compound & space group & case & theory & result \\
\hline
Al$_3$Ti$_2$Sr(10$\bar{1}$0) surface & P6/mmm & - & ML-RPBE & DFT-RPBE adsorption energy E$_{ads}$ of H -0.65 eV \\
CdAg$_2$SiTe$_2$S$_2$(11$\bar{1}$) surface & C2 & - & an ML model of the study of adsorption in HSE06+D4 (starting from r²SCAN+rVV10's structures) & energy of adsorption of CO from the D4-corrected HSE06 hybrid functional -0.45 eV \\
VC(111) surface & Cmcm & - & ML-RPBE & DFT-RPBE adsorption energy E$_{ads}$ of O -0.02 eV \\
Y$_6$Sb$_2$Te$_3$S$_3$(21$\bar{3}$0) surface & P6$_3$mc & - & ML-RPBE & DFT-RPBE adsorption energy E$_{ads}$ of O -1.16 eV \\
CoTi(100) surface & Pm$\bar{3}$m & - & ML-r²SCAN & COOH adsorption energy (r2SCAN) -2.99 eV \\
Mn4Si3 & I-43d & (211) surface & ML-r²SCAN & CH$_3$ adsorption energy (r2SCAN) 0.19 eV \\
FeRu$_3$P$_4$(011) surface & Pm & - & an ML model of the study of adsorption in HSE06 (starting from r²SCAN's structures) & E$_{ad}$ of H using HSE06 -0.41 eV \\
SrTiPd6 & P4/mmm & (113) surface & an ML model of the study of adsorption in HSE06 (starting from r²SCAN's structures) & E$_{ad}$ of Cl using HSE06 -2.05 eV \\
ScGe2 & Cmcm & (021) surface & ML-r²SCAN & adsorption energy E$_{ads}$ of H at the r2SCAN level -0.17 eV \\
SnGa$_4$In(0001) surface & P6/mmm & - & an ML model of the study of adsorption in HSE06 (starting from r²SCAN's structures) & E$_{ad}$ of H using HSE06 0.47 eV \\
PtSe(0001) surface & R$\bar{3}$m & - & ML-r²SCAN & adsorption energy E$_{ads}$ of H at the r2SCAN level 0.36 eV \\
BaAs$_2$Pd$_{12}$Pt$_3$Au$_3$(001) surface & P4mm & - & ML-RPBE & DFT-RPBE adsorption energy E$_{ads}$ of O 1.50 eV \\
WAlLa$_2$N$_5$(10$\bar{1}$) surface & P$\bar{1}$ & - & ML-r²SCAN & H$_2$O adsorption energy (r2SCAN) -1.00 eV \\
SnNb$_3$TmO$_8$(001) surface & Cmcm & - & an ML model of the study of adsorption in HSE06+D4 (starting from r²SCAN's structures) & HSE06+D4 adsorption energy of oxygen 1.16 eV \\
MnNi2Pt3 & P4/mmm & (001) surface & an ML model of the study of adsorption in HSE06 (starting from r²SCAN's structures) & ΔE$_{ads}$(CO) at the HSE06 level -1.61 eV \\
GaNbIr$_2$(301) surface & I4/mmm & - & ML-r²SCAN & OH adsorption energy (r2SCAN) -1.19 eV \\
CoSc$_2$YLa(102) surface & P4/mmm & - & ML-r²SCAN & adsorption energy E$_{ads}$ of F at the r2SCAN level -3.25 eV \\
Mo$_2$Fe$_4$V$_4$Mn(21$\bar{3}$1) surface & P$\bar{6}$2m & - & ML-RPBE & DFT-RPBE adsorption energy E$_{ads}$ of H -0.78 eV \\
Cu$_6$CoTi$_6$Ba$_2$As$_7$(10$\bar{1}$1) surface & P3 & - & ML-RPBE & DFT-RPBE adsorption energy E$_{ads}$ of H -0.56 eV \\
Ni3AsS5 & P31m & (0001) surface & ML-RPBE & DFT-RPBE adsorption energy E$_{ads}$ of H -0.12 eV \\
Ti$_2$ScSi$_4$(001) surface & I4/mmm & - & an ML model of the study of adsorption in HSE06 (starting from r²SCAN's structures) & E$_{ad}$ of S using HSE06 -1.90 eV \\
GaTiO2N & Pmc21 & (100) surface & ML-r²SCAN & CO adsorption energy (r2SCAN) -0.67 eV \\
InNb$_2$Ti$_2$(201) surface & C2/m & - & an ML model of the study of adsorption in HSE06+D4 (starting from r²SCAN+rVV10's structures) & energy of adsorption of CO from the D4-corrected HSE06 hybrid functional -3.29 eV \\
GeAs$_9$P$_2$Ru$_{12}$(001) surface & P2$_1$/m & - & ML-RPBE & DFT-RPBE adsorption energy E$_{ads}$ of H -0.16 eV \\